Machine-learning estimates, not calculations

Formula, Functional, Remark, Result
hexagonal Ta3AlC2(0001)/orthorhombic ZrSi(111) junction, ML-estimated r2SCAN+rVV10, -, work of separation (WoS) 4.35 J/m²
fcc Cu(111)/orthorhombic LaRh(010) junction, ML-estimated r2SCAN+rVV10, -, work of separation (WoS) 2.26 J/m²
D03 Fe3Al(110)/B2 YAg(110) junction, ML-estimated r2SCAN+rVV10, -, work of separation (WoS) 2.73 J/m²
orthorhombic IrSi(011)/tetragonal Ta4N5(100) junction, ML-estimated r2SCAN+rVV10, -, work of separation (WoS) 2.27 J/m²
trigonal IrGe4(10-11)/γ-AgI(100) junction, ML-estimated r2SCAN+rVV10, this method failed a lab check: work of separation, work of separation (WoS) 0.56 J/m²
tetragonal NbAs(101)/cubic TiRu(100) junction, ML-estimated r2SCAN+rVV10, -, work of separation (WoS) 3.88 J/m²
tetragonal YB4(100)/cubic V3Sb(111) junction, ML-estimated r2SCAN+rVV10, -, work of separation (WoS) 3.12 J/m²
trigonal BaMg2Bi2(10-11)/trigonal CaSb2O6(11-20) junction, ML-estimated r2SCAN+rVV10, -, work of separation (WoS) 1.19 J/m²
Sr(001) on top of rock salt-type MgO(110), ML-estimated r2SCAN+rVV10, this method failed a lab check: a work of adhesion's change between two substrates, interfacial cleavage energy 1.46 J/m²
cubic CoSi(100)/cubic LiCl(100) junction, ML-estimated r2SCAN+rVV10, this method failed a lab check: work of separation, work of separation (WoS) 0.35 J/m²
hexagonal NbN(10-12)/orthorhombic BaPd(010) junction, ML-estimated r2SCAN+rVV10, -, work of separation (WoS) 1.99 J/m²
I-42d ZnSnSb2(101) on P42/nmc HfO2(101), ML-estimated r2SCAN+rVV10, -, work of separation (WoS) 0.59 J/m²